# Learned estimates of DFT results for possibly hypothetical materials (not calculations)

molybdenum ditelluride (001) (P21/m)/lithium orthoniobate (110) (I-43m) interface | ML-r2SCAN+rVV10 with HSE06 band edges (remark: this method failed a lab check) | E_c − E_F at the interface: 2.96 eV
B2BaSe4 in P21/c, boron vacancy (V_B), in the growth limit that most favours this defect | ML-r2SCAN with HSE06 band edges (remark: further charges may be stable) | defect formation energy with E_F halfway between the VBM and CBM: 0.44 eV
gallium selenide (0001) (P63/mmc)/yttrium chromite (100) (Pnma) junction | ML-r2SCAN+rVV10 (remark: this method failed a lab check) | interfacial work of separation: 0.38 J/m^2
GaSiTe (2L) | ML-r2SCAN+rVV10 (remark: this method failed a lab check) | work of adhesion: 0.255 J/m^2
V3Rh on 4H-SiC(000-1) | ML-r2SCAN with HSE06 band edges (remark: this method failed a lab check) | E_c − E_F at the interface: 1.40 eV
a-Se67Ge25S8 | ML-HSE06 (remark: a learned potential made the glass) | estimated band gap E_g excluding band-tail states: 2.45 eV
Rh2Y5 in Ibam | ML-r2SCAN | plasma frequency: 2.01 eV
BeNiO2 in Pna21 | ML-r2SCAN+rVV10 | E_f: -1.99 eV/atom
Ca2NbV in Fm-3m, (331) slab | ML-r2SCAN | E_vac − E_F: 2.88 eV
Cu with Cr in solid solution (450 K) | ML-r2SCAN | GB segregation free energy: -0.31 eV
EuSe in Fm-3m, Eu migration by the vacancy mechanism, charge: 2, path: the easiest | ML-HSE06 on a learned potential's paths | barrier height for migration: 1.87 eV
Ta55Si31Fe14 amorphous alloy | ML-r2SCAN (remark: a learned potential made the glass) | mass density: 12.52 g/cc